Surrogate-model predictions

Task: estimate the ML-estimated DFT-HSE06 result for a pair made of P incorporated on the C sublattice and interstitial Be in 4H-carborundum.
Answer: complex binding energy (isolated defects minus complex) for P_{C}^{1+} + Be_{i}^{0} -> (P_{C}–Be_{i})^{1+} 0.34 eV

Q: What does surrogate DFT-HSE06 give for a pair made of Ge on a lattice site and interstitial Co in cubic diamond (carbon)?
A: The complex binding energy (isolated defects minus complex) for Ge_{C}^{0} + Co_{i}^{0} -> (Ge_{C}–Co_{i})^{0} is 0.07 eV.

Q: What does surrogate DFT-HSE06 give for a pair made of B incorporated on the Si sublattice and Te incorporated on the N sublattice in beta-trisilicon tetranitride (P63/m, #176)?
A: The complex binding energy (isolated defects minus complex) for B_{Si}^{0} + Te_{N}^{1+} -> (B_{Si}–Te_{N})^{1+} is 2.24 eV.

Q: What does surrogate DFT-HSE06 give for a pair made of Ta on a lattice site and interstitial K in diamond cubic elemental silicon?
A: The complex binding energy (isolated defects minus complex) for Fermi level at the valence band maximum is -0.15 eV.

Q: What does ML-predicted DFT-HSE06 give for Cl on O's site next to Ti on Y's site in cubic Y2O3 (Ia-3)?
A: The complex binding energy (isolated defects minus complex) for Fermi level at the conduction band minimum is 0.71 eV.

Task: estimate the ML-estimated DFT-HSE06 result for a pair made of La incorporated on the B sublattice and Si incorporated on the B sublattice in h-boron nitride.
Answer: complex binding energy (isolated defects minus complex) for Fermi level at the valence band maximum -0.45 eV

Q: What does ML-estimated DFT-HSE06 give for a pair made of C incorporated on the Al sublattice and interstitial Cu in theta-aluminium oxide (remark: shallow levels aren't counted)?
A: The E(0/1-) - E_VBM is 5.29 eV.

Q: What does estimated DFT-HSE06 give for a pair made of As incorporated on the N sublattice and interstitial F in alpha-gallium(III) nitride?
A: The complex binding energy (isolated defects minus complex) for As_{N}^{1+} + F_{i}^{1+} + h⁺ -> (As_{N}–F_{i})^{3+} is 1.68 eV.

Q: What does estimated DFT-r2SCAN give for Sc migration by the vacancy mechanism in CaF2 (Fm-3m) (fluorite-type, on Ca's site, paired with a vacancy of Ca, charge -1)?
A: The migration barrier is 2.2 eV.

Task: estimate the ML-DFT-r2SCAN result for diffusion of La-site Lu via La vacancies in hexagonal lanthanum(III) oxide (triply negative).
Answer: migration barrier 1.9 eV

Task: estimate the ML-estimated DFT-HSE06 result for a pair made of Ca incorporated on the Si sublattice and F incorporated on the O sublattice in low quartz (silicon dioxide).
Answer: complex binding energy (isolated defects minus complex) for Fermi level in the middle of the gap 4.2 eV

Q: What does surrogate DFT-HSE06 give for a pair made of In incorporated on the Hf sublattice and Mo incorporated on the Hf sublattice in monoclinic hafnium dioxide (P21/c, #14) (remark: shallow levels aren't counted)?
A: The E(1+/0) - E_VBM is 2.84 eV.

Q: What does ML-predicted DFT-HSE06 give for Cd on Zr's site next to Hf on Zr's site in monoclinic ZrO2 (P21/c)?
A: The complex binding energy (isolated defects minus complex) for Cd_{Zr}^{1+} + Hf_{Zr}^{0} -> (Cd_{Zr}–Hf_{Zr})^{1+} is 0.03 eV.

Q: What does estimated DFT-r2SCAN give for interstitial Pd diffusion in zinc-blende ZnSe (singly positive)?
A: The migration barrier is 0.24 eV.

Task: estimate the estimated DFT-HSE06 result for a pair made of C incorporated on the In sublattice and interstitial Co in CuAu-type In0.5Ga0.5As (an ordered alloy).
Answer: complex binding energy (isolated defects minus complex) for Fermi level in the middle of the gap -0.04 eV

Q: What does ML-DFT-HSE06 give for a pair made of Re incorporated on the Ga sublattice and Sb incorporated on the Ga sublattice in indium gallium zinc oxide (P2/m, #10) (an ordered alloy) (remark: shallow levels aren't counted)?
A: The E(2+/1+) - E_VBM is 2.9 eV.

Q: What does ML-estimated DFT-r2SCAN give for Re migration by the vacancy mechanism in Ga2O3 (C2/m) (β-phase, on Ga's site, paired with a vacancy of Ga, charge -3)?
A: The migration barrier is 2.49 eV.

Q: What does estimated DFT-HSE06 give for C on Sc's site next to Ca on Sc's site in cubic Sc2O3 (Ia-3)?
A: The complex binding energy (isolated defects minus complex) for C_{Sc}^{3-} + Ca_{Sc}^{1-} -> (C_{Sc}–Ca_{Sc})^{4-} is -0.32 eV.

Task: estimate the ML-predicted DFT-HSE06 result for a pair made of C incorporated on the Zn sublattice and interstitial Co in B4 zinc(II) oxide.
Answer: complex binding energy (isolated defects minus complex) for C_{Zn}^{2+} + Co_{i}^{2+} -> (C_{Zn}–Co_{i})^{4+} -0.7 eV

Task: estimate the estimated DFT-r2SCAN result for diffusion of Si-site Mn via Si vacancies in fluorite-type cobalt disilicide.
Answer: migration barrier 1.88 eV

Q: What does estimated DFT-HSE06 give for a pair made of I incorporated on the Te sublattice and Y incorporated on the Cd sublattice in zinc-blende cadmium(II) telluride (F-43m, #216) (remark: shallow levels aren't counted)?
A: The E(2+/0) - E_VBM is 1.39 eV.

Task: estimate the surrogate DFT-HSE06 result for a pair made of Mo incorporated on the Hf sublattice and W incorporated on the Si sublattice in hafnon (hafnium orthosilicate).
Answer: complex binding energy (isolated defects minus complex) for Fermi level in the middle of the gap 0.5 eV

Task: estimate the ML-DFT-r2SCAN result for interstitial Pt diffusion in rhombohedral lithium metatantalate (net charge 0).
Answer: migration barrier 0.99 eV

Task: estimate the ML-DFT-HSE06 result for a pair made of As incorporated on the N sublattice and Sb incorporated on the Al sublattice in wurtzite aluminium nitride (remark: shallow levels aren't counted).
Answer: E_CBM - E(1-/2-) 0.25 eV

Q: What does ML-DFT-HSE06 give for Sc on In's site next to Sc on In's site in bixbyite In2O3 (Ia-3)?
A: The complex binding energy (isolated defects minus complex) for Fermi level at the conduction band minimum is 0.04 eV.

Task: estimate the ML-predicted DFT-HSE06 result for Na on Zn's site next to Si on Zn's site in zinc-blende ZnS (F-43m).
Answer: complex binding energy (isolated defects minus complex) for Na_{Zn}^{1-} + Si_{Zn}^{2+} -> (Na_{Zn}–Si_{Zn})^{1+} 1.04 eV

Q: What does ML-estimated DFT-HSE06 give for a pair made of Na incorporated on the Ge sublattice and interstitial F in rutile germanium oxide?
A: The complex binding energy (isolated defects minus complex) for Na_{Ge}^{3-} + F_{i}^{1-} -> (Na_{Ge}–F_{i})^{4-} is -0.42 eV.

Task: estimate the ML-predicted DFT-HSE06 result for interstitial Cu next to interstitial Fe in 2H-MoS2 (P63/mmc) (remark: shallow levels aren't counted).
Answer: E(3+/2+) - E_VBM 0.05 eV

Q: What does estimated DFT-HSE06 give for a pair made of Na incorporated on the Ga sublattice and Sr incorporated on the Ga sublattice in cubic gallium(III) arsenide (remark: shallow levels aren't counted)?
A: The E_CBM - E(0/1-) is 1.12 eV.

Q: What does surrogate DFT-HSE06 give for a pair made of Zr incorporated on the Zn sublattice and interstitial Ni in zinc telluride (F-43m, #216)?
A: The complex binding energy (isolated defects minus complex) for Zr_{Zn}^{0} + Ni_{i}^{0} -> (Zr_{Zn}–Ni_{i})^{0} is 0.32 eV.

Task: estimate the ML-estimated DFT-HSE06 result for a pair made of K incorporated on the In sublattice and N incorporated on the P sublattice in zinc-blende indium(III) phosphide (F-43m, #216) (remark: shallow levels aren't counted).
Answer: E(1-/2-) - E_VBM 0.61 eV

Task: estimate the surrogate DFT-HSE06 result for vanadium migration by the interstitial mechanism in GaSb (F-43m) (zinc-blende, charge 0).
Answer: migration barrier 0.95 eV